ML-r2SCAN+rVV10 with HSE06 band edges gives P4/nmm AcOBr(001) on Ia-3 Y2O3(110) a VBM of AcOBr relative to Y₂O₃ of -1.33 eV.
ML-r2SCAN+rVV10 with HSE06 band edges gives the KZnF₃(100) (Pm3̄m)/BaSnO₃(110) (Pm3̄m) heterojunction, coincidence cell 2 a VBM of KZnF₃ relative to BaSnO₃ of -1.49 eV.
ML-r2SCAN+rVV10 with HSE06 band edges gives the LiCl(100) (Fm3̄m)/Na₃OCl(110) (Pm3̄m) heterojunction a VBM of LiCl relative to Na₃OCl of -3.29 eV.
ML-r2SCAN+rVV10 with HSE06 band edges predicts that the BiOI(001) (P4/nmm)/SiS₂(010) (Ibam) heterojunction has a VBM of BiOI relative to SiS₂ of -0.04 eV.
ML-r2SCAN+rVV10 with HSE06 band edges gives the SiC₂N₄(110) (Pn3̄m)/BaZrO₃(110) (Pm3̄m) heterojunction, coincidence cell 2 a VBM of SiC₂N₄ relative to BaZrO₃ of 0.20 eV.
ML-r2SCAN+rVV10 with HSE06 band edges gives the SiO₂(001) (P4₁2₁2)/CdCN₂(112̄0) (R3̄m) heterojunction a VBM of SiO₂ relative to CdCN₂ of -2.28 eV.
ML-r2SCAN+rVV10 with HSE06 band edges predicts that R-3c GaF3(10-14) on I4/mmm Ba2ZrO4(001) has a VBM of GaF₃ relative to Ba₂ZrO₄ of -5.18 eV.
ML-r2SCAN+rVV10 with HSE06 band edges gives Fdd2 Ag2O3(010) on R-3 CaSnO3(0001), fit 2 a VBM of Ag₂O₃ relative to CaSnO₃ of 0.12 eV.
ML-r2SCAN+rVV10 with HSE06 band edges gives the TlF(100) (Pbcm)/MgS(100) (Fm3̄m) heterojunction a VBM of TlF relative to MgS of -0.73 eV.
ML-r2SCAN+rVV10 with HSE06 band edges predicts that the AlF₃(101̄4) (R3̄c)/TlI(010) (Cmcm) heterojunction, coincidence cell 3 has a VBM of AlF₃ relative to TlI of -7.02 eV.
ML-r2SCAN+rVV10 with HSE06 band edges gives the MgO₂H₂(0001) (P3̄m1)/Te₂O₅(001) (P2₁) heterojunction a VBM of MgO₂H₂ relative to Te₂O₅ of 1.66 eV.
ML-r2SCAN+rVV10 with HSE06 band edges predicts that the ZrSe₃(001) (P2₁/m)/HfO₂(001) (P4₂/nmc) heterojunction, coincidence cell 2 has a VBM of ZrSe₃ relative to HfO₂ of 2.91 eV.
ML-r2SCAN+rVV10 with HSE06 band edges gives the Ba₂HfS₄(110) (I4/mmm)/Sr₂TiO₄(001) (I4/mmm) heterojunction a VBM of Ba₂HfS₄ relative to Sr₂TiO₄ of 0.56 eV.
ML-r2SCAN+rVV10 with HSE06 band edges gives Fm-3m KI(110) on Pm-3m SrZrO3(100) a VBM of KI relative to SrZrO₃ of 0.66 eV.
ML-r2SCAN+rVV10 with HSE06 band edges predicts that the Cu₂ZnSiS₄(010) (Pmn2₁)/CdS(101̄0) (P6₃mc) heterojunction has a VBM of Cu₂ZnSiS₄ relative to CdS of 0.69 eV.
ML-r2SCAN+rVV10 with HSE06 band edges gives the MgSiN₂(010) (Pna2₁)/PbS(111) (Fm3̄m) heterojunction a VBM of MgSiN₂ relative to PbS of -2.02 eV.